Approximate values: calculated results with some random noise added.

Our approximate HSE06 hybrid DFT estimate of the ε(4+/2+) − E_v for an oxygen divacancy in α-aluminum(III) oxide is about 2.65 eV.
Entry for a defect pair of Al incorporated on the Ti sublattice and N incorporated on the O sublattice in anatase titanium(IV) oxide (I4_1/amd, tetragonal): approximate HSE06 hybrid DFT ε(4+/+) − E_v = 2.4 eV.
With exchange and correlation described by approximate r2SCAN meta-GGA, the ε(+/0) − E_v for a defect pair of a Se vacancy and H in an interstitial position in 2H-tungsten(IV) selenide is about 0.21 eV.
The table lists the approximate r2SCAN meta-GGA ε(+/0) − E_v for a defect pair of F incorporated on the O sublattice and an O vacancy in alpha-aluminum(III) oxide (R-3c, rhombohedral) as 5.8 eV.
Entry for a defect pair of the N self-interstitial and the N self-interstitial in wurtzite aluminium nitride: approximate HSE06 hybrid DFT ε(0/−) − E_v = 3.4 eV.
Property: ε(+/0) − E_v; system: a defect pair of C incorporated on the O sublattice and Li in an interstitial position in baddeleyite-type hafnium(IV) oxide; approximate r2SCAN meta-GGA value: 1.9 eV.
The ε(3+/2+) − E_v for a defect pair of F incorporated on the O sublattice and an O vacancy in rhombohedral lanthanum aluminium oxide (R-3c, rhombohedral), according to approximate HSE06 hybrid DFT, is 3.35 eV.
Modelling a defect pair of Ca incorporated on the Ga sublattice and a Ga vacancy in wurtzite gallium mononitride (remark: the host may rearrange around Ca_Ga–v_Ga(-1); Ca_Ga–v_Ga can rearrange into a lower defect) with approximate r2SCAN meta-GGA, one finds that the ε(−/3−) − E_v is 1.4 eV.
The approximate HSE06 hybrid DFT ε(0/−) − E_v for C on As's site next to Cu on Ga's site in zinc-blende GaAs (F-43m) (remark: C_As–Cu_Ga(0) may not be converged) is about -0.2 eV.
